| Formula | Space group | System | Functional | Result |
|---|---|---|---|---|
| PtS | Cmce, orthorhombic | (001) facet, from the bulk band edges | ML-r²SCAN+rVV10 | valence band maximum below the vacuum level 6.0 eV |
| LaPt₅/ZnS(001) Schottky junction | - | - | ML-r2SCAN | interfacial energy per unit area (γ_int) 0.4 J/m2 |